{"compound": "NaSbO₃–La₀.₅Y₀.₅Al₀.₂₅Sc₀.₇₅O₃ heterointerface, (001) orientation, at the in-plane lattice constant of KTaO₃", "method": "an ML model of a dielectric-dependent hybrid with spin–orbit coupling", "remark": "this method failed a lab check", "VBO (NaSbO₃ relative to La₀.₅Y₀.₅Al₀.₂₅Sc₀.₇₅O₃) [eV]": -0.6}
{"compound": "a-SiO₂/a-HfO₂ interface with Cs–Ti oxide interlayer (cation ratio 75:25)", "method": "ML-r2SCAN", "remark": "a learned potential made the glass; this method failed a lab check; the HfO2 is largely crystalline", "V_t shift [V]": -1.72}
{"compound": "ZrBi contact to GaN(0001̄)", "method": "ML-r2SCAN", "energy per unit interface area [J/m^2]": 0.4}
{"compound": "a-Y₀.₇B₀.₃O₁.₅ deposited on GaN", "method": "ML-r2SCAN with hybrid band edges", "remark": "a learned potential made the glass; this method failed a lab check", "electron barrier height [eV]": 2.1}
{"compound": "PdRh₃Pb₄ (112̄0) surface", "space_group": "P3̄m1", "method": "ML-r2SCAN", "electron work function [eV]": 4.3}
{"compound": "face-centered cubic Mg", "system": "dilute solid solution of tungsten", "method": "ML-r2SCAN", "ΔH_sol (elemental solute reference) [eV]": 2.1}
{"compound": "SrScO(BO₃)", "space_group": "P4̄2m", "method": "ML-r2SCAN+U", "predicted band gap [eV]": 4.4}
{"compound": "Th3GeO2", "space_group": "P2/m", "method": "ML-r2SCAN+rVV10", "predicted band gap [eV]": 0.0}
{"compound": "LiTaO3", "space_group": "R3c", "system": "Ti on Ta's site", "method": "an ML model of the study of a defect (r2SCAN, against HSE06's band edges)", "remark": "further charges may be stable", "ΔH_f of the defect at E_F = E_VBM + E_g/2 in its most favorable growth limit [eV]": 0.3}
{"compound": "a-HfO₂ with a crystalline Au₃Ni metal gate", "method": "ML-r2SCAN", "remark": "a learned potential made the glass; this method failed a lab check", "effective gate work function φ_m,eff [eV]": 5.0}
{"compound": "WSSe monolayer (Se side down) contacted by Cu(110)", "method": "ML-r2SCAN+rVV10 with HSE06 band edges", "remark": "this method failed a lab check", "n-SBH [eV]": 0.8}
{"compound": "amorphous Si₀.₅₆P₀.₄₄O₂.₂₂", "method": "ML-r2SCAN", "remark": "a learned potential made the glass", "static relative permittivity": 4.3}
{"compound": "amorphous La₀.₆₂In₀.₂₇Si₀.₁₁O₁.₅₅", "method": "ML-r2SCAN", "remark": "a learned potential made the glass", "formation energy per atom (ΔE_f) [eV per atom]": -3.1}
{"compound": "LiVO₃", "space_group": "I222", "method": "ML-r2SCAN", "predicted band gap [eV]": 3.3}
{"compound": "Sr₇In₁₄Ga₆Pd₃ (112̄2) surface", "space_group": "P6/mmm", "method": "ML-r2SCAN", "electron work function [eV]": 3.6}
{"compound": "SiTeS", "space_group": "Pna21", "method": "ML-r2SCAN", "shear modulus of elasticity [GPa]": 13}
{"compound": "amorphous SiO₂/HfO₂ stack with a layer of cerium oxide at a cation areal density of 10.9×10¹⁴ cm⁻²", "method": "ML-r2SCAN", "remark": "a learned potential made the glass; this method failed a lab check; the HfO2 is largely crystalline", "V_t shift [V]": -0.49}
{"compound": "Pu₂(CN₂)N₂", "space_group": "P3̄m1", "method": "ML-r2SCAN", "plasma energy ħω_p [eV]": 0.7}
{"compound": "K₃Sb₄As₃W₆O₃₇", "space_group": "I4̄", "method": "ML-r2SCAN", "bulk elastic modulus [GPa]": 81}
{"compound": "amorphous Ta84Hf9Mg7 oxide", "method": "ML-r2SCAN with HSE06's shift", "remark": "a learned potential made the glass; this method failed a lab check", "predicted band gap energy by the Tauc method [eV]": 4.7}
{"compound": "Cu15CoO16", "space_group": "R-3m", "method": "ML-r2SCAN+U", "predicted band gap [eV]": 0.4}
{"compound": "LaO(OH)", "space_group": "P2₁/m", "system": "(101̄) facet", "method": "ML-r2SCAN", "ionization potential [eV]": 5.2}
{"compound": "Cu11O6", "space_group": "P63/mmc", "method": "ML-r2SCAN", "predicted band gap [eV]": 0.0}
{"compound": "MgGa₂GeN₄", "space_group": "I4̄2m", "system": "C dopant on a N site (C_N)", "method": "ML-HSE06", "remark": "further charges may be stable", "E(-/0) - E_VBM [eV]": 1.7}